Machine-learning estimates, not calculations

1. monoclinic gadolinium tantalate (111̄) covered by cubic silver oxide (100): ML-r2SCAN+rVV10 work of separation 1.2 J/m2
2. cubic trivanadium silicide (110) covered by cubic MgAu(110): ML-r2SCAN+rVV10 work of separation 3 J/m2
3. P63/mmc C(0001) on P63/mmc Ti2AlN(0001): ML-r2SCAN+rVV10 work of separation 2.1 J/m2
4. monoclinic niobium pentoxide (100) covered by hexagonal molybdenum monocarbide (101̄0): ML-r2SCAN+rVV10 (remark: this method failed a lab check: work of separation) work of separation 1.3 J/m2
5. Im-3m Fe(110) on P-3m1 Ho2O2Se(01-11): ML-r2SCAN+rVV10 (remark: this method failed a lab check: work of separation) work of separation 1.8 J/m2
6. trigonal platinum disulfide (0001) covered by cubic MgPd(100): ML-r2SCAN+rVV10 (remark: this method failed a lab check: work of separation) work of separation 1.5 J/m2
7. P-3m1 TiTe2(0001) on P63/mmc ZrNi3(10-11): ML-r2SCAN+rVV10 work of separation 1.9 J/m2
8. Pnma NiGe(101) on P4/mbm Hf3Ge2(100): ML-r2SCAN+rVV10 work of separation 3.3 J/m2
9. tetragonal V₈N(100) covered by tetragonal NbPd₃(001): ML-r2SCAN+rVV10 work of separation 5.1 J/m2
10. cubic HoTl(111) covered by hexagonal Ti₂GaC(0001): ML-r2SCAN+rVV10 work of separation 3 J/m2
11. R-3m PtTe(0001) on Fm-3m Li2S(110): ML-r2SCAN+rVV10 (remark: this method failed a lab check: work of separation) work of separation 0.3 J/m2
12. hexagonal Hf₅Si₃(101̄0) covered by cubic Co₂FeSi(110): ML-r2SCAN+rVV10 work of separation 4.3 J/m2
13. hexagonal CaIn₂P₂(0001) covered by trigonal tantalum hemicarbide (0001): ML-r2SCAN+rVV10 (remark: this method failed a lab check: work of separation) work of separation 2.7 J/m2
14. Pbcm CaNb2O4(100) on Pnnm FeAs2(101): ML-r2SCAN+rVV10 work of separation 1.7 J/m2
15. cubic lithium antimonide (110) covered by cubic tantalum carbide (100): ML-r2SCAN+rVV10 (remark: this method failed a lab check: work of separation) work of separation 1.1 J/m2
16. hexagonal molybdenum diselenide (0001) covered by cubic ZrIr₃(100): ML-r2SCAN+rVV10 (remark: this method failed a lab check: work of separation) work of separation 1.8 J/m2
17. hexagonal yttrium diboride (101̄0) covered by cubic ScPt₃(110): ML-r2SCAN+rVV10 work of separation 5.5 J/m2
18. cubic praseodymium dihydride (110) covered by tungsten(100) [Im3̄m]: ML-r2SCAN+rVV10 work of separation 2.8 J/m2
19. trigonal Li₂CeP₂(0001) covered by tetragonal chromium dioxide (110): ML-r2SCAN+rVV10 (remark: this method failed a lab check: work of separation) work of separation 1.3 J/m2
20. I4/mcm Ir3Si(101) on F-43m Li2AgSb(110): ML-r2SCAN+rVV10 (remark: this method failed a lab check: work of separation) work of separation 2.4 J/m2
21. Ba(110) on Si-ended W5Si3(110) (W5Si3 structure): ML-r2SCAN+rVV10 (remark: this method has passed no lab check, and failed one on pairs that react) work of separation 1.9 J/m2
22. cubic potassium sulfide (110) covered by rhombohedral alumina(011̄2): ML-r2SCAN+rVV10 work of separation 0.6 J/m2
23. P4/mbm Ta3B2(110) on R-3c GaBO3(10-11): ML-r2SCAN+rVV10 (remark: this method failed a lab check: work of separation) work of separation 2.5 J/m2
24. tetragonal potassium uranate (001) covered by cubic yttrium monoselenide (100): ML-r2SCAN+rVV10 (remark: this method failed a lab check: work of separation) work of separation 0.2 J/m2